# Estimates from a network trained on simulations for possibly hypothetical materials (not first-principles results)

Cs$_{2}$CdIn$_{2}$Br$_{6}$ [P$\bar{1}$]
functional: ML-r2SCAN+rVV10
E$_{coh}$: 2.8 eV atom⁻¹

Ba$_{2}$CdIrO$_{6}$ [R$\bar{3}$m]
functional: ML-r²SCAN
FM stabilisation energy against the most favourable competing order: -29 meV per magnetic atom

CaVPt [P4/nmm]
functional: ML-r²SCAN
maximum Drude plasma frequency: 3.6 eV

Be15H14O6 [C2]
functional: ML-r2SCAN+rVV10 shifted to the HSE06 gap
ideal solar cell efficiency η (thickness L = 0.5 μm, direct absorption): 0 %

CaTcO3 [C2/m]
functional: ML-r²SCAN
Young's modulus: 201 GPa

Ge$_{15}$Na$_{14}$O$_{6}$ [R$\bar{3}$]
functional: ML-r2SCAN+rVV10
E$_{coh}$: 3.5 eV atom⁻¹

Mg$_{3}$Ga [Pmmm]
functional: ML-r²SCAN
imaginary dielectric function ε$_{2}$ (interband only) at 0.5 eV: 64

Sc$_{2}$IrPtIn$_{4}$ [Amm2]
functional: ML-r²SCAN
imaginary dielectric function ε$_{2}$ (interband only) at 1.25 eV: 25